A fitted model's guesses for real and hypothetical materials

Calculations on the junction between β-In0.5Al1.5O3 and β-Al1.25In0.5Ga0.25O3, coherently strained to (010)-oriented β-Al1.5In0.5O3 with an ML model of a dielectric-dependent hybrid+SOC (remark: this method failed a lab check) yield an Ec(β-Al1.25In0.5Ga0.25O3) - Ec(β-Al1.5In0.5O3) of -0.43 eV. Calculations on Na0.5Ag0.5NbO3/KNbO3 on LaScO3(001) with an ML model of a dielectric-dependent hybrid+SOC (remark: this method failed a lab check) yield an Ec(KNbO3) - Ec(Na0.5Ag0.5NbO3) of -0.14 eV. With an ML model of a dielectric-dependent hybrid+SOC, we obtain for β-Al1.25Ga0.75O3/β-Al1.5In0.5O3 on β-Al0.5Ga1.5O3(010) (remark: this method failed a lab check) an Ec(β-Al1.5In0.5O3) - Ec(β-Al1.25Ga0.75O3) of -0.58 eV. With an ML model of a dielectric-dependent hybrid+SOC, we obtain for the junction between β-AlGa0.75In0.25O3 and β-Al0.5In0.25Ga1.25O3, coherently strained to (001)-oriented β-Al0.25Ga1.75O3 (remark: this method failed a lab check) an Ec(β-Al0.5In0.25Ga1.25O3) - Ec(β-AlIn0.25Ga0.75O3) of -0.35 eV. With an ML model of a dielectric-dependent hybrid+SOC, we obtain for the junction between β-In0.25Al0.75GaO3 and β-Al1.25In0.25Ga0.5O3, coherently strained to (010)-oriented β-AlGaO3 (remark: this method failed a lab check) an Ec(β-Al1.25In0.25Ga0.5O3) - Ec(β-Al0.75In0.25GaO3) of 0.25 eV. With an ML model of a dielectric-dependent hybrid+SOC, we obtain for the junction between PbTi0.75Zr0.25O3 and Ba0.5Pb0.5Zr0.75Ge0.25O3, coherently strained to (001)-oriented AgTa0.25Nb0.75O3 (remark: this method failed a lab check) an Ec(Ba0.5Pb0.5Zr0.75Ge0.25O3) - Ec(PbZr0.25Ti0.75O3) of 1.50 eV. Calculations on the junction between LaSc0.25Ga0.75O3 and Ba0.5Sr0.5Zr0.25Hf0.75O3, coherently strained to (001)-oriented KTaO3 with an ML model of a dielectric-dependent hybrid+SOC (remark: this method failed a lab check) yield an Ec(Ba0.5Sr0.5Zr0.25Hf0.75O3) - Ec(LaGa0.75Sc0.25O3) of -0.95 eV. With an ML model of a dielectric-dependent hybrid+SOC, we obtain for the junction between KSb0.75Ta0.25O3 and YScO3, coherently strained to (001)-oriented SrTiO3 (remark: this method failed a lab check) an Ec(YScO3) - Ec(KTa0.25Sb0.75O3) of 3.95 eV. Calculations on the junction between YLu0.25Ga0.75O3 and KTaO3, coherently strained to (001)-oriented KTaO3 with an ML model of a dielectric-dependent hybrid+SOC (remark: this method failed a lab check) yield an Ec(KTaO3) - Ec(YGa0.75Lu0.25O3) of -2.20 eV. Calculations on the junction between β-Al1.25In0.5Ga0.25O3 and β-Al0.25In0.25Ga1.5O3, coherently strained to (−201)-oriented β-Al0.25In0.25Ga1.5O3 with an ML model of a dielectric-dependent hybrid+SOC (remark: this method failed a lab check) yield an Ec(β-Al0.25In0.25Ga1.5O3) - Ec(β-Al1.25In0.5Ga0.25O3) of -0.54 eV. With an ML model of a dielectric-dependent hybrid+SOC, we obtain for the junction between β-Ga1.25Al0.75O3 and β-AlGaO3, coherently strained to (001)-oriented β-Al1.5In0.25Ga0.25O3 (remark: this method failed a lab check) an Ec(β-AlGaO3) - Ec(β-Al0.75Ga1.25O3) of 0.29 eV. Calculations on the junction between NaNbO3 and Pb0.5Ba0.5HfO3, coherently strained to (001)-oriented SrTiO3 with an ML model of a dielectric-dependent hybrid+SOC (remark: this method failed a lab check) yield an Ec(Ba0.5Pb0.5HfO3) - Ec(NaNbO3) of 1.05 eV.